Machine-learning estimates, not calculations

[ML-r²SCAN+rVV10] cubic PrPt₂(100)/cubic K(111): ideal work of separation (W_sep) = 1.2 J m⁻²
[ML-r²SCAN+rVV10] hexagonal V₂GaC(0001)/cubic MgPd(110): ideal work of separation (W_sep) = 3.6 J m⁻²
[ML-r²SCAN+rVV10] tetragonal CuInS₂(110)/orthorhombic PtO₂(010): ideal work of separation (W_sep) = 1.3 J m⁻²
[ML-r²SCAN+rVV10] P63/mmc La(0001) on P63mc Ru7B3(0001): ideal work of separation (W_sep) = 4.3 J m⁻²
[ML-r²SCAN+rVV10] I4/mcm Ir3Si(001) on Pnma Ru2Si(001): ideal work of separation (W_sep) = 4.7 J m⁻²
[ML-r²SCAN+rVV10] cubic HoHg(100)/tetragonal BaNb₄O₆(100): ideal work of separation (W_sep) = 2.9 J m⁻²
[ML-r²SCAN+rVV10] hexagonal WC(101̄1)/cubic Ni(111): ideal work of separation (W_sep) = 4.6 J m⁻²
[ML-r²SCAN+rVV10] Fm-3m KI(100) on P-3m1 La2O2S(0001): ideal work of separation (W_sep) = 0.3 J m⁻²
[ML-r²SCAN+rVV10] tetragonal NbP(001)/orthorhombic BaSi₂O₅(100) (remark: this method failed a lab check: work of separation): ideal work of separation (W_sep) = 0.7 J m⁻²
[ML-r²SCAN+rVV10] tetragonal TiGa₃(112)/orthorhombic HfGeTe₄(010) (remark: this method failed a lab check: work of separation): ideal work of separation (W_sep) = 0.6 J m⁻²
[ML-r²SCAN+rVV10] cubic La(111)/cubic YMg(110): ideal work of separation (W_sep) = 1.7 J m⁻²
[ML-r²SCAN+rVV10] hexagonal BaAg₅(0001)/orthorhombic V₂C(110): ideal work of separation (W_sep) = 2.8 J m⁻²
[ML-r²SCAN+rVV10] P4/mmm FePt(100) on P21/c Sr2B2O5(001) (remark: this method failed a lab check: work of separation): ideal work of separation (W_sep) = 1.3 J m⁻²
[ML-r²SCAN+rVV10] P6/mmm SrAg5(11-21) on P63/mmc Os(0001): ideal work of separation (W_sep) = 2.9 J m⁻²
[ML-r²SCAN+rVV10] Fm-3m LaTe(100) on P-3m1 Ni2In3(01-11): ideal work of separation (W_sep) = 1.3 J m⁻²
[ML-r²SCAN+rVV10] Ba(110) bonded to VSi₂(0001) (C40 type) (remark: this method has passed no lab check, and failed one on pairs that react): separation work = 1.8 J m⁻²
[ML-r²SCAN+rVV10] cubic Mg₂Sn(110)/orthorhombic BeSiN₂(010): ideal work of separation (W_sep) = 1.2 J m⁻²
[ML-r²SCAN+rVV10] La(001) on B-ended W2B(001) (CuAl2 structure) (remark: this method has passed no lab check, and failed one on pairs that react): separation work = 3.1 J m⁻²
[ML-r²SCAN+rVV10] hexagonal RhTe(101̄0)/hexagonal InGaO₃(0001) (remark: this method failed a lab check: work of separation): ideal work of separation (W_sep) = 0.7 J m⁻²
[ML-r²SCAN+rVV10] tetragonal BaSrTi₂O₆(110) [perovskite (100)]/cubic SrTiO₃(100): ideal work of separation (W_sep) = 2.9 J m⁻²
[ML-r²SCAN+rVV10] Pm-3m TlBr(110) on Pnma YScO3(100): ideal work of separation (W_sep) = 0.9 J m⁻²
[ML-r²SCAN+rVV10] P6/mmm AlB2(10-11) on I4/mcm Cr5B3(101): ideal work of separation (W_sep) = 4.6 J m⁻²
[ML-r²SCAN+rVV10] P2/c MgWO4(010) on I4/mmm Ca4Sb2O(001): ideal work of separation (W_sep) = 0.9 J m⁻²
[ML-r²SCAN+rVV10] Pm-3m TiRe(111) on I4/mmm Bi2O2Se(101) (remark: this method failed a lab check: work of separation): ideal work of separation (W_sep) = 3.1 J m⁻²